To the reader: each result here is what a machine-learned model estimates the named functional would give, not a calculation or measurement. Some random noise has been added.

When N on the O sublattice in the first coordination shell of an extra Mn atom between lattice sites in SnO (P4/nmm) is treated with ML-predicted HSE06, the pair binding energy (neutral charge states, negative if unbound) is 1.4 eV.
With exchange and correlation described by ML-predicted HSE06, the capture energy (drop in energy on adding one neutral interstitial to the neutral cluster) for a vacancy whose nearest neighbours include one As in germanium with an interstitial W atom attached is 3.2 eV.
At the ML-predicted r2SCAN+rVV10 level, the separation energy per unit area (after relaxation, impurity kept on the side that minimizes the energy) for RuAl(110) on MoB2(10-14) (rhombohedral MoB2 structure) with S at an areal density of 4.3 nm^-2 trapped beneath the film (remark: this method has passed no lab check, and failed one on pairs that react) is 1.5 J/m2.
Modelling the Hf_Si substitutional defect and the Zr interstitial side by side in SiGe (remark: all defects neutral) with ML-predicted HSE06, one finds that the pair binding energy is 1.08 eV.
Density functional theory with ML-predicted HSE06 puts the pair dissociation energy (energy needed to split the neutral pair into isolated neutral defects) for the Cr interstitial next to the S_i defect in TiO2 (I41/amd) at 2.9 eV.
Property: relaxed film-substrate work of separation; system: YTaO4(010) (M′-fergusonite structure) covered first with H impurities at 3.7e14 cm⁻² and then with TiN(001) (remark: this method failed a lab check: a work of adhesion's change between two substrates); ML-predicted r2SCAN+rVV10 value: 0.6 J/m².
Checked the ML-predicted HSE06 pairwise binding energy for a defect pair in SiGe with the Mn-on-Ge substitution next to the Sc_Ge substitutional defect (remark: all defects neutral) and got 0.68 eV.
If ML-predicted HSE06 is used for Ru on the Si sublattice and a single Y atom replacing Ge side by side in SiGe, the resulting binding energy (cost of moving the two defects far apart, all species neutral) is 2.1 eV.
At the ML-predicted HSE06 level, the neutral complex binding energy for substitutional Co on the Hf site and the V_O defect on neighbouring sites in HfSiO4 is 4.78 eV.
ML-predicted r2SCAN+rVV10 impurity-modified work of separation for a layer of Sb(0001) on a substrate of AlN(11-20) (wurtzite structure) with F at 1.29 monolayer coverage sandwiched between them (remark: this method failed its lab check): 0.7 J/m².
Note that the ML-predicted HSE06 defect binding energy (pair and separate parts all uncharged, positive means bound) for Be on the Ge sublattice directly beside the Ru_Si substitutional defect in SiGe is 0.35 eV.
Note on MgO with C occupying one O site sitting right next to a vacancy on the Mg sublattice (remark: all defects neutral): defect-pair binding energy with ML-predicted HSE06 is about 0.1 eV.
Density functional theory with ML-predicted HSE06 puts the trapping energy (energy released when the neutral cluster binds one more neutral interstitial) for an interstitial Pd atom added to a cluster of four N substituted next to a vacancy in germanium at 1.1 eV.
Modelling Pd occupying one Si site paired with the O monovacancy at nearest-neighbour distance in orthorhombic Si2N2O with ML-predicted HSE06, one finds that the neutral complex binding energy is 4.3 eV.
